Estimates, from a fitted model

Columns: ML-estimated highest phonon frequency ω_max [cm⁻¹]; ML-estimated atomic volume [Å³]; ML-estimated Debye temperature [K]; ML-estimated linear thermal expansion coefficient [10⁻⁶/K]
Rh<sub>2</sub>S<sub>9</sub>Cl<sub>6</sub>, 525 24.4 184 25.9
Eu<sub>2</sub>Os<sub>2</sub>O<sub>7</sub>, 675 12.30 396 6.0
DyGe2Rh2, 291 17.24 315 11.1
Ni<sub>4</sub>Au<sub>2</sub>O<sub>9</sub>, 675 10.38 352 10.1
Ag<sub>2</sub>CdSnS<sub>4</sub>, 347 24.2 204 4.8
Ge<sub>3</sub>Si<sub>2</sub>Te<sub>6</sub>, 443 29.2 171 14.1
Sr<sub>2</sub>SnS<sub>3</sub>Cl<sub>2</sub>, 355 25.5 236 18.6
YLu3MoO9 [P63], 848 12.77 399 8.5